Approximate values from a learned model for materials that may not exist (not first-principles results)

Within ML-r²SCAN+rVV10, orthorhombic YF3(010) on top of cubic CaF2(110) (remark: this method failed a lab check) is found to have a work of interfacial separation of 0.81 J/m^2.
L12 VIr3(111) on top of rhombohedral Al2O3(01-12) was studied in ML-r²SCAN+rVV10 (remark: this method failed a lab check), where its work of interfacial separation equals 1.98 J/m^2.
cubic Li3Sb(100) on top of cubic K2O(110), lattice match 3 was studied in ML-r²SCAN+rVV10 (remark: this method failed a lab check), where its work of interfacial separation equals 1.08 J/m^2.
Within ML-r²SCAN+rVV10, rhombohedral RbTbSe2(10-11) on top of orthorhombic ScAlO3(100) (remark: this method failed a lab check) is found to have a work of interfacial separation of 0.66 J/m^2.
Within ML-r²SCAN+rVV10, tetragonal Ba2OTe(001) on top of tetragonal CuGaSe2(101) (remark: this method failed a lab check) is found to have a work of interfacial separation of 0.40 J/m^2.
Fm-3m Ag(111) on I4/mmm In(101), fit 2 was studied in ML-r²SCAN+rVV10 (remark: this method failed a lab check), where its work of interfacial separation equals 1.59 J/m^2.
tetragonal NbTe4(100) on top of SiC(110) [F-43m] was studied in ML-r²SCAN+rVV10 (remark: this method failed a lab check), where its work of interfacial separation equals 1.04 J/m^2.
cubic CoSi2(111) on top of chalcopyrite CaGeN2(100) was studied in ML-r²SCAN+rVV10 (remark: this method failed a lab check), where its work of interfacial separation equals 2.69 J/m^2.
hexagonal AuSn(10-11) on top of cubic TmAu(100) was studied in ML-r²SCAN+rVV10 (remark: this method failed a lab check), where its work of interfacial separation equals 3.03 J/m^2.
cubic LaB6(111) on top of CsCl-type TmTl(100) was studied in ML-r²SCAN+rVV10 (remark: this method failed a lab check), where its work of interfacial separation equals 2.45 J/m^2.
Within ML-r²SCAN+rVV10, hexagonal La(0001) on top of tetragonal TiAl3(112) (remark: this method failed a lab check) is found to have a work of interfacial separation of 2.37 J/m^2.
Within ML-r²SCAN+rVV10, I41/amd Sn(101) on Pc Ag2ZnSiS4(010) (remark: this method failed a lab check) is found to have a work of interfacial separation of 0.52 J/m^2.